Please note that all values here are machine-learned estimates of the indicated method's results, not actual calculations or measurements. Some random noise has been added.

Density functional theory with estimated HSE puts the Eb (isolated defects minus complex) for neutral defects for C on O's site next to interstitial Zn in α-Al2O3 (R-3c) at about 5.9 eV.
Turning to a substitutional B impurity at the Zn site next to a substitutional Cu impurity at the Zn site in zinc oxide (ZnO), the estimated HSE Eb (> 0 is attractive) for neutral pair from neutral constituents amounts to 2.6 eV.
[estimated HSE] The binding energy (positive if they attract) (between neutral defects) for interstitial Na next to interstitial Zr in HfSiO4 (I41/amd) is 0.19 eV.
With exchange and correlation described by estimated HSE, the complex binding energy for neutral pair from neutral constituents (positive means attraction) for Re replacing Ce next to the F interstitial in ceria (CeO2) is 0.93 eV.
Estimated HSE predicts the Eb (neutral pair from neutral constituents, positive means attraction) for Bi on O's site next to C on O's site in β-Ga2O3 (C2/m) to be about 1.34 eV.
Estimated HSE predicts the binding energy (positive if they attract) (between neutral defects) for the O_S-S_i complex in 2H-molybdenum disulfide (P63/mmc, no. 194) to be 0.83 eV.
Turning to the B-Cr pair (B_i–Cr_i) in α-quartz germanium(IV) oxide (P3_121), the estimated HSE Eb for neutral pair from neutral constituents (energy released on pairing) amounts to 1.7 eV.
Estimated HSE | the (Va_Si–Ag_Si) defect complex in alpha-quartz SiO2 | binding energy of the complex (positive means attraction) for neutral pair from neutral constituents | 2.91 eV
In estimated HSE, the binding energy Eb for neutral pair from neutral constituents (energy cost of separating the pair) associated with Se on P's site next to W on Ga's site in zinc-blende GaP (F-43m) is about 0.24 eV.
